Estimated by a model fitted to DFT

- hexagonal C(0001)/Ag(111): ML-r2SCAN+rVV10 W_sep 0.5 J/m^2
- Fd-3m LaMg2(111) on I4/mcm Hf2Si(101): ML-r2SCAN+rVV10 W_sep 2.29 J/m^2
- BaCO3(100)/YCrO3(110): ML-r2SCAN+rVV10 W_sep 1.16 J/m^2
- Zr5Al3C(10-10)/W2B(211): ML-r2SCAN+rVV10 W_sep 4.16 J/m^2